## cubic tin indium oxide (Sn3In4O12) (space group I-43d, No. 220)
ML-r²SCAN results
total (electronic + ionic) dielectric constant: 16.3

## monoclinic copper vanadium oxide (Cu3VO4) (space group P2/m, No. 10)
ML-r2SCAN+U and HSE06 results
total (electronic + ionic) dielectric constant: 20.2

## orthorhombic ordered GaAs0.25Sb0.75 (space group Amm2, No. 38)
ML-r2SCAN and r2SCAN+rVV10 results
total (electronic + ionic) dielectric constant: 16.4

## tetragonal sodium gallium tantalum sulfide (Na2GaTaS4) (space group P-42m, No. 111)
ML-HSE results
total (electronic + ionic) dielectric constant: 6.9

## orthorhombic Zn2AlO2(AsO4) (space group Cmcm, No. 63)
ML-r²SCAN results
total (electronic + ionic) dielectric constant: 10.0

## monoclinic In4SiGe7Sb4S16 (space group P2/c, No. 13)
ML-r²SCAN results
total (electronic + ionic) dielectric constant: 20.6

## rhombohedral NaCSO3F3 (space group R-3, No. 148)
ML-r2SCAN and r2SCAN+rVV10 results
total (electronic + ionic) dielectric constant: 3.62

## MgBeSe2 (space group P-421m)
ML-r2SCAN and r2SCAN+rVV10 results
total (electronic + ionic) dielectric constant: 7.7

## AgInMo2O8 (space group C2/c)
ML-r²SCAN results
total (electronic + ionic) dielectric constant: 15.4

## monoclinic Mn2Si3O8 (space group P21/c, No. 14)
ML-r2SCAN0 results
total (electronic + ionic) dielectric constant: 6.8

## triclinic HfZrC2N4O2 (space group P-1, No. 2)
ML-r²SCAN results
total (electronic + ionic) dielectric constant: 14.7

## KPrTiO4 (space group P4/nmm)
ML-r²SCAN results
total (electronic + ionic) dielectric constant: 20.1

## tetragonal RaGa2SiN4 (space group I-42m, No. 121)
ML-r²SCAN results
total (electronic + ionic) dielectric constant: 14.3

## orthorhombic Na3SbO (space group Cmc21, No. 36)
ML-r2SCAN+U, with HSE06's ε∞ results
total (electronic + ionic) dielectric constant: 10.8

## orthorhombic titanium sulfide (TiS2) (space group Fmm2, No. 42)
ML-r2SCAN+U+rVV10 and PBEsol+U results
total (electronic + ionic) dielectric constant: 47.2

## orthorhombic CuSiO3 (space group Pbca, No. 61)
ML-r²SCAN results
total (electronic + ionic) dielectric constant: 6.13

## rhombohedral ordered AlTe0.5Se0.5 (space group R3m, No. 160)
ML-r2SCAN+rVV10 and PBEsol+U results
total (electronic + ionic) dielectric constant: 8.9

## trigonal gallium nitride (Ga31N33) (space group P3m1, No. 156)
ML-r²SCAN results
total (electronic + ionic) dielectric constant: 10.6

## orthorhombic magnesium cadmium sulfide (Mg2CdS3) (space group Cmc21, No. 36)
ML-r2SCAN and HSE06 results
total (electronic + ionic) dielectric constant: 7.0

## rhombohedral CsAs2Se3 (space group R-3m, No. 166)
ML-r2SCAN and r2SCAN+rVV10 results
total (electronic + ionic) dielectric constant: 11.6

## orthorhombic cesium rubidium selenide (CsRbSe3) (space group Cmc21, No. 36)
ML-r2SCAN and r2SCAN+rVV10 results
total (electronic + ionic) dielectric constant: 7.3

## monoclinic Na2Te(SO4)2·2H2O (space group P21/c, No. 14)
ML-r2SCAN+U and HSE06 results
total (electronic + ionic) dielectric constant: 7.8

## rhombohedral ordered MgTe0.5S0.5 (space group R-3m, No. 166)
ML-r2SCAN and r2SCAN+rVV10 results
total (electronic + ionic) dielectric constant: 18.2

## rhombohedral Y2Sb2Te3Se3 (space group R3m, No. 160)
ML-r2SCAN+rVV10 results
total (electronic + ionic) dielectric constant: 44.6

## orthorhombic K4Na2Sr3Ti3O12 (space group Pmn21, No. 31)
ML-r²SCAN results
total (electronic + ionic) dielectric constant: 10.3

## rhombohedral Sc4Ag4PoSe7 (space group R-3m, No. 166)
ML-r²SCAN results
total (electronic + ionic) dielectric constant: 26.3

## CuAlTe2 (space group Pna21)
ML-r2SCAN and r2SCAN+rVV10 results
total (electronic + ionic) dielectric constant: 9.9

## MgZnSn2As4 (space group I-4)
ML-r²SCAN results
total (electronic + ionic) dielectric constant: 14.0

## tetragonal SrMgSbF (space group P4/nmm, No. 129)
ML-r2SCAN and r2SCAN+rVV10 results
total (electronic + ionic) dielectric constant: 14.4

## rhombohedral SrPd(BO3)2 (space group R-3, No. 148)
ML-r²SCAN results
total (electronic + ionic) dielectric constant: 10.0

## monoclinic Ba6TeS5 (space group C2/m, No. 12)
ML-r2SCAN and r2SCAN+rVV10 results
total (electronic + ionic) dielectric constant: 13.3

## orthorhombic Cs3Ac(AsO4)2 (space group Cmc21, No. 36)
ML-r²SCAN results
total (electronic + ionic) dielectric constant: 9.8